monoclinic K2LiPaS4 (P2/m)
functional: ML-r²SCAN+rVV10
hole mass: 1.63 m_e

amorphous 55.1SiO2·24.6Y2O3·15.2Al2O3·5.1La2O3
functional: ML-r²SCAN+rVV10
remark: a learned potential made the glass
Young's modulus: 96 GPa

amorphous Ge11Ga12Te77
functional: ML-r²SCAN+rVV10
remark: a learned potential made the glass
formation energy: -0.03 eV/atom

amorphous Fe62Mo25C8Ti5
functional: ML-DFT-r2SCAN
remark: a learned potential made the glass
density: 8.14 g/cm³

amorphous ZrO2 with a Be3W overlayer
functional: ML-DFT-r2SCAN
remark: a learned potential made the glass; this method failed a lab check
effective work function: 3.82 eV

orthorhombic K6Ag2Rh2S6O25 (P2_12_12_1)
functional: ML-DFT-r2SCAN
electronic permittivity by r2SCAN: 2.83

hexagonal gallium(II) sulfide (GaS) (P6_3mc), neutral V_S center, S-rich growth conditions
functional: ML-r²SCAN+D4
defect formation energy: 3.23 eV

rhombohedral CaBe3Zn6Te9S3 (R3c)
functional: ML-r²SCAN+rVV10
mean electron mass: 0.61 electron masses

monoclinic PbZnSe2 (Cm), Pb_Zn–Zn_Pb double antisite, charge: 0
functional: ML-r²SCAN+rVV10
energy to exchange two nearby atoms: 1.04 eV

cubic Hg4SiI3(100) surface (I-43m)
functional: ML-DFT-r2SCAN
ionization potential: 5.60 eV

Ge(110)–ZrCu5 interface
functional: ML-r²SCAN with HSE06 band edges
remark: this method failed a lab check
electron barrier: 0.43 eV

orthorhombic cadmium diphosphide (CdP2) (Cmc2_1)
functional: ML-DFT-HSE06
electronic permittivity: 9.0